Estimates, from a fitted model

- (NH4)2SnI4 (P4/mmm): ML-estimated refractive index n ~ 2.1
BaSc3AlO7 has a room-temperature ML-estimated index of refraction of 1.92.